Machine-learning estimates for real and hypothetical materials (not simulated directly)

[ML-r2SCAN+rVV10] Al(001) on Nb2C(01−11) (anti-CdI2 structure) (remark: this method failed a lab check): work of separation = 3.15 J/m^2
[ML-HSE06] Cs5TaO4F2 [Amm2]: ε_∞ = 2.51
[ML-r2SCAN+rVV10] titanium aluminide (101)/tungsten disilicide (101) (molybdenum disilicide type) interface (remark: this method failed a lab check): work of separation = 3.60 J/m^2
[ML-r2SCAN] Cd7C2N2 (103) [P-4m2]: E_surf = 0.55 J/m^2
[ML-r2SCAN+rVV10] TiAl(101) on ZnWO4(010) (wolframite structure) (remark: this method failed a lab check): work of separation = 1.75 J/m^2
[ML-r2SCAN] YMn3Pd12 [P4/mmm]: formation energy per atom = -0.48 eV per atom
[ML-RPBE] Zn3MoSe4 [P-42m], (001) surface: RPBE ΔE_ads(*H) = 0.07 eV
[ML-r2SCAN+rVV10] a-Si0.84Bi0.16Ox (remark: a learned potential made the glass): formation energy per atom (E_form) = -2.76 eV per atom
[an ML model of the study of adsorption in HSE06 (starting from r2SCAN's structures)] calcium cobalt manganese oxide (CaCo2MnO6) [Cm], (001) slab: HSE06-calculated hydrogen adsorption energy ΔE_H = -0.82 eV
[ML-r2SCAN] scandium zinc oxide (Sc3ZnO) [Pm-3m]: electron-phonon resistivity at 300 K = 23.9 μΩ·cm
[ML-r2SCAN with HSE06 band edges] indium phosphide (001)–PdGa5 interface (remark: this method failed a lab check): electron Schottky barrier = 0.40 eV
[ML-r2SCAN] scandium manganese molybdenum oxide (Sc2MnMoO6) [P21/c]: bulk modulus B = 181 GPa
[ML-r2SCAN+rVV10] Na2Ag2US5 [C2/m]: hole eff. mass = 1.18 m_0
[ML-r2SCAN+rVV10] FeRuCl6 [C2/m]: hole eff. mass = 4.2 m_0
[ML-r2SCAN] Sc2Ga3Si2Ir2Pd3 [P4mm]: ħω_p = 4.19 eV
[ML-r2SCAN+rVV10] Fdd2 Ag2O3(010) on Fd-3m Si(111) (remark: this method failed a lab check): work of separation = 6.01 J/m^2
[ML-r2SCAN] barium iridium oxide (Ba3IrO5) [Immm], (001) slab: E_surf = 0.61 J/m^2
[ML-HSE06] BaAl2(P2O7)2 [P-1], C on O's site (remark: further charges may be stable): trap level E_t − E_v (0/-1) = 4.20 eV
[ML-r2SCAN] ω-hafnium, scandium dissolved at low concentration: solution energy relative to the elemental solute = 0.03 eV
[ML-r2SCAN with HSE06 band edges] AuGa on 3C-SiC(110) (remark: this method failed a lab check): electron Schottky barrier = 0.63 eV
[ML-r2SCAN] vanadium ruthenium silicide (V2RuSi6) [C222], neutral vacant Si site, Si-rich: E_form = 1.55 eV
[ML-HSE06] calcium telluride (CaTe3) [P-421m], (201) slab, from the bulk band edges: ionization potential = 5.35 eV
[ML-r2SCAN+rVV10] BaAg2SiO3S [P1]: formation energy per atom = -1.98 eV per atom
[ML-r2SCAN] intermetallic Rh7In (110) [Fm-3m]: WF = 4.56 eV
[ML-r2SCAN+rVV10] Pm-3n Nb3Au(100) on P63/mmc Ti2AlC(0001) (remark: this method failed a lab check): work of separation = 4.40 J/m^2
[ML-r2SCAN] Mn2Ga4MoPbO12 [Imm2]: ε_∞ = 4.98
[ML-r2SCAN] Cu2SiO4 (001) [Imma], from the bulk band edges: ionization potential = 6.77 eV
[ML-HSE06] Sr7Hf(BO3)6 [R-3]: predicted band gap E_g = 6.08 eV
[ML-r2SCAN+rVV10 with HSE06 band edges] cubic lithium sulfide (110)/rhombohedral KLaO2 (0001) interface: valence band offset E_v(Li2S) − E_v(KLaO2) = -3.12 eV
[ML-r2SCAN] magnesium calcium telluride (MgCa3Te4) [P-43m], (110) slab: E_surf = 0.40 J/m^2
[ML-r2SCAN+U+rVV10] gadolinium osmium ruthenium oxide (Gd2OsRuO10) [P1]: electron band mass = 4.3 m_0
[ML-r2SCAN] CaY3Sn8 [R3m]: ħω_p = 3.39 eV